Predictions of a model fitted to DFT for possibly hypothetical materials (not calculations).

* orthorhombic NaGeB₆ (space group No. 74), (031) surface plane: ML-r²SCAN ionization energy 4.18 eV
* monoclinic NaTlBeF₄ (space group No. 11), (102̄) surface plane: ML-r2SCAN+rVV10 ionization energy 6.76 eV
* Ca2Dy10Cu3O20 (space group Cmce), (001) surface: ML-r²SCAN (remark: 4f levels left out) ionization energy 5.18 eV
* orthorhombic Ga₂TeS (space group No. 58), (010) surface plane: ML-r2SCAN+rVV10 ionization energy 5.56 eV
* monoclinic Ge₄Te₂SeS (space group No. 13), (121) surface plane: ML-r2SCAN+rVV10 ionization energy 4.62 eV
* rhombohedral HfNH (space group No. 166), (0001) surface plane: ML-r2SCAN+rVV10 ionization energy 4.97 eV
* triclinic SrZrReSnO₈ (space group No. 2), (1̄14) surface plane: ML-r²SCAN ionization energy 4.83 eV
* monoclinic Ge₂SSe (space group No. 11), (001) surface plane: ML-r2SCAN+rVV10 ionization energy 4.98 eV
* orthorhombic WSiO₅ (space group No. 62), (301) surface plane: ML-r²SCAN ionization energy 8.42 eV
* monoclinic GeSbO₃(AsO₄) (space group No. 11), (001) surface plane: ML-r²SCAN ionization energy 8.83 eV
* BaSCl (space group C2/m), (20-1) surface: ML-r2SCAN+U ionization energy 5.36 eV
* triclinic C₂₀H₁₆N₄O₄ (space group No. 2), (011̄) surface plane: ML-r2SCAN+rVV10 ionization energy 5.50 eV
* YInS3 (space group P212121), (100) surface: ML-r²SCAN ionization energy 6.38 eV
* monoclinic C₁₃H₁₂N₄O₄ (space group No. 4), (100) surface plane: ML-r2SCAN+rVV10 ionization energy 5.37 eV
* monoclinic CdFe₄O₇ (space group No. 15), (311̄) surface plane: ML-r²SCAN ionization energy 6.11 eV
* Re2SeS3 (space group Imm2), (110) surface: ML-r2SCAN+rVV10 ionization energy 5.18 eV